Approximate values: calculated results with some random noise added.

The entry for the TiC (100) [Fm-3m]/Lu2Ti2O7 (100) [Fd-3m] contact (remark: this method failed a lab check: a barrier's change between two metals on one substrate) records the approximate r2SCAN+rVV10 with HSE06 band edges hole barrier as 3.7 eV.
Question: For a nearest-neighbor La_Hf–Al_Hf pair in HfO2 (#29) (remark: the host may rearrange around Al_Hf–La_Hf(0)), what is the binding energy (positive if they attract) (between neutral defects) in approximate DFT-HSE06? Answer: about 1.83 eV.
The approximate DFT-HSE06 number for the transition level above valence band (+1/0) of Al on Zr's site next to F on O's site in monoclinic ZrO2 (P21/c) is 0.48 eV.
If approximate DFT-r2SCAN is used for the Cu(O) alloy at 600 K, the resulting free energy of segregation to grain boundaries is about -0.95 eV.
Question: For a nearest-neighbor Ti_Al–C_O pair in alpha-Al2O3 (#167), what is the binding energy (positive if they attract) (between neutral defects) in approximate DFT-HSE06? Answer: 1.90 eV.
Within approximate DFT-r2SCAN, the free energy of segregation to grain boundaries for Si-doped hcp-Co at 850 K comes to about -0.2 eV.
Approximate DFT-HSE06 binding energy (positive if they attract) (As_Ga(0) + Mg_Ga(-1) → As_Ga–Mg_Ga(-1)) for a nearest-neighbor Mg_Ga–As_Ga pair in zinc-blende GaAs: 0.05 eV.
Approximate r2SCAN with hybrid band edges | a film of ScTaO4 on GaAs (remark: a learned potential made the glass; this method failed its lab check) | hole barrier | 2.96 eV
Applied to a nearest-neighbor O_i–Si_La pair in hexagonal La2O3 (remark: the host may rearrange around Si_La–O_i(-3)), approximate DFT-HSE06 gives the metastable transition level above valence band (-2/-3) as 4.0 eV.
What does approximate DFT-r2SCAN give for the migration barrier (in all three dimensions) of diffusion of interstitial Sn in garnet Y3Al5O12 (charge state +2)? 0.88 eV.
Note that the approximate DFT-r2SCAN unrelaxed work of separation for Ta3Cd on amorphous HfO2 (remark: a learned potential made the glass) is about 1.2 J/m².
The value we adopt for the approximate DFT-HSE06 transition level above valence band (0/-1) of the Ga_P defect in zinc-blende InP is 1.0 eV.
The approximate PBE0 number for the transition level above valence band (+1/0) of Al on Si's site next to P on Si's site in HfSiO4 (I41/amd) is 1.10 eV.
Question: For Sb-doped a-Ni0.50(Si,Ge)0.50/Si0.5Ge0.5 contact sample 4 (dopant on Si site 2, plane 5, coordination: 3 Ge + 1 Si), what is the shift of the electron barrier in approximate r2SCAN (VASP, relaxed)? Answer: -1.03 eV.
The predicted binding energy (positive if they attract) (between neutral defects) for Ti on Hf's site next to a vacancy of O in monoclinic HfO2 (P21/c), using approximate DFT-HSE06, is about 0.57 eV.
The entry for a nearest-neighbor C_Ga–B_Ga pair in wurtzite GaN (#186) records the approximate DFT-HSE06 transition level above valence band (+2/+1) as about 0.5 eV.
In approximate PBE0, the transition level above valence band (0/-2) associated with a nearest-neighbor La_Zr–F_O pair in HfZrO4 (#7, alloy with ordered site occupancy) (remark: F_O–La_Zr(-2) has rearranged away from the named sites; the host may rearrange around F_O–La_Zr(-2)) is 5.5 eV.
